Crystal	Space group	Case	Method	Remark	Result
SnS2	P-3m1	Cl on S's site	ML-r2SCAN+rVV10 with HSE06 band edges	further charges may be stable	(0/-1) thermodynamic transition level above the valence band edge 2.2 eV
MgAlF₆	C2/m	-	ML-r2SCAN+rVV10	-	hole effective mass 7 m_0
Lu₂As₂O₇	Fd-3m	(111) face	ML-r2SCAN meta-GGA	-	surface formation energy 0.4 J/m2
a-Hf₀.₃₈Ta₀.₃₃Mg₀.₂₉O₁.₈₇₅	-	-	ML-r2SCAN+rVV10	a learned potential made the glass	Young's modulus E 125 GPa
β-Al0.5Ga1.5O3/β-Al0.75In0.25GaO3 on β-Al0.75Ga1.25O3(001)	-	-	an ML model of a dielectric-dependent hybrid + spin-orbit coupling	this method failed a lab check	valence band offset (β-Al₀.₅Ga₁.₅O₃ relative to β-Al₀.₇₅In₀.₂₅GaO₃) 0.0 eV
cubic NaBr (100) deposited on tetragonal NbO₂ (100)	-	-	ML-r2SCAN+rVV10 with HSE06 band edges	-	valence band offset (NaBr relative to NbO₂) -2.3 eV
Mo₃Ga in contact with Si (001)	-	-	ML-r2SCAN with HSE06 band edges	this method failed a lab check	barrier height ΦBn 0.5 eV
Cs₂NpS₂Cl₂	I4/mmm	(111) face, from the bulk band edges	ML-r2SCAN+rVV10	-	E_vac − E_VBM 4.4 eV
amorphous La62Si32Ti6 oxide	-	-	ML-r2SCAN meta-GGA	a learned potential made the glass	predicted bandgap with tail states 4.0 eV
Mg2TeV2O8	Cmc21	-	ML-HSE06 hybrid DFT	-	predicted band gap 3.5 eV
orthorhombic HfSi₂ (010) deposited on tetragonal AgGaS₂ (110)	-	-	ML-r2SCAN+rVV10 with HSE06 band edges	this method failed a lab check	barrier height ΦBn 0.6 eV
crystalline Ti₃HfC₄ deposited on a-Al₂O₃, with 2 O/nm² at the interface	-	-	ML-r2SCAN meta-GGA	a learned potential made the glass; this method failed a lab check	eWF 3.6 eV
amorphous Fe78Y12Co10	-	-	ML-r2SCAN meta-GGA	a learned potential made the glass	density 7.1 g/cc
Cu₁₅AuSi₈Se₁₆S₈	P1	-	ML-HSE06 hybrid DFT	-	predicted band gap 1.5 eV
trigonal BaMg₂As₂ (0001) deposited on anti-Ruddlesden–Popper Ca₄Bi₂O (001)	-	-	ML-r2SCAN+rVV10 with HSE06 band edges	-	valence band offset (BaMg₂As₂ relative to Ca₄Bi₂O) -0.9 eV
TaRu₃P₂	Pmc2₁	-	ML-r2SCAN meta-GGA	-	unscreened plasma frequency 1.8 eV
La3BeVSe7	P63	(11-20) surface, from the bulk band edges	ML-r2SCAN meta-GGA	-	E_vac − E_VBM 3.7 eV
BaRh₃BAs	Cmcm	-	ML-r2SCAN meta-GGA	-	compression modulus 121 GPa
amorphous SiO₂–HfO₂ dielectric stack incorporating a layer of W–La–O with cation fractions of 50% W and 50% La	-	-	ML-r2SCAN meta-GGA	a learned potential made the glass; this method failed a lab check; the HfO2 is largely crystalline	ΔVth -0.41 V
2L-V₂Se	-	-	ML-r2SCAN+rVV10	this method failed a lab check	ideal work of separation 0.49 J/m2
a-SiO₂/PoO_x/a-HfO₂ (3.6×10¹⁴ Po atoms/cm² in the interlayer)	-	-	ML-r2SCAN meta-GGA	a learned potential made the glass; this method failed a lab check; the HfO2 is largely crystalline	ΔVth -0.84 V
FeSi17N24	Pm	at 300 K	ML-r2SCAN meta-GGA	-	kL (no isotope scattering) 55 W/mK
Zn on GaN(000-1)	-	-	ML-r2SCAN meta-GGA	-	interfacial energy 1.2 J/m2
Co3CdO	Cmcm	(130) surface	ML-r2SCAN meta-GGA	-	electron work function 4.2 eV